1. BaAsS3 [P1]: ML-r2SCAN+rVV10 shifted to the HSE06 gap 589 nm birefringence 0.25